Compound, Method, Remark, Hole barrier from the first layer into the second [eV]
"junction between NaxAg1−xSbO3 (x = 0.5) and KTaO3, strained to La0.5Bi0.5Ga0.75In0.25O3 (001)", an ML model of a dielectric-dependent hybrid+SOC, this method failed a lab check, 0.82